ML-r2SCAN meta-GGA gives Sr4MgNi2 (R-3m) a percentage of solar radiation absorbed by an opaque slab of 40.9 %. ML-r2SCAN meta-GGA gives tetragonal Ti₆Zn₂Ni₅Ru (P4/mmm) a percentage of solar radiation absorbed by an opaque slab of 44.3 %. ML-r2SCAN meta-GGA predicts that KAu4Sn6 (Fddd) has a percentage of solar radiation absorbed by an opaque slab of 32.3 %. ML-r2SCAN meta-GGA predicts that orthorhombic CaYMg₂ (Amm2) has a percentage of solar radiation absorbed by an opaque slab of 35.7 %.